Machine-learning estimates (not calculations):

Compound & Symmetry & System & Functional & Remark & Ionization potential (IP) [eV] \\
\hline
ordered Li$_{2}$Zr$_{0.5}$Ti$_{0.5}$N$_{2}$(01$\bar{1}$2) surface & P$\bar{3}$m1, no. 164 & - & ML-r2SCAN meta-GGA & - & 3.42 \\
SrS$_{3}$(0 0 1) surface & P$\bar{4}$2$_{1}$m, no. 113 & - & ML-r2SCAN meta-GGA & - & 5.81 \\
Ho$_{4}$O$_{3}$N$_{2}$(0 0 1) surface & Cmcm, no. 63 & - & ML-r2SCAN meta-GGA & 4f levels left out & 4.36 \\
GaCl(1 0 0) surface & C2/m, no. 12 & - & ML-r2SCAN+rVV10 & - & 4.97 \\
La$_{6}$Ga$_{11}$TaO$_{28}$(0 2 1) surface & C2, no. 5 & - & ML-r2SCAN+rVV10 & - & 6.13 \\
CdInAsS & P3m1 & (01-11) surface & ML-r2SCAN+rVV10 & - & 5.38 \\
InVMoS$_{7}$(0 1 0) surface & P$\bar{1}$, no. 2 & - & ML-r2SCAN+U & - & 5.64 \\
AsCdAlS3 & Cm & (010) surface & ML-r2SCAN+rVV10 & - & 5.70 \\